Estimates, from a fitted model

For each compound: ML-estimated Young modulus [GPa]; ML-estimated melting temperature T_m [K]
Ce2Mg0.2Co0.8Si2: 110, 1600
NbC0.9158N0.0482: 470, 3500
Ti0.9557F0.0443 (space group P6_3/mmc): 120, 1800
Pd0.7Pt0.3S: 80, 1300
Ti0.47Zr0.53B2 (space group P6/mmm): 546, 3400
BH3C6O2: 20, 550
Ta2Ti2S3As: 180, 1900
Al0.08Cr0.92As0.97 (space group Fm-3m): 150, 1500
CaSi4N4Cl2O6: 54, 1000
ZrTiC3W: 470, 3000
HoB6Rh12: 230, 1800
SnAl5: 70, 780
SrH2O2 (space group P-3m1): 48, 1000
Cr2AlSn: 120, 1200
Pb4Ni3: 80, 860
CoAs2S6: 49, 740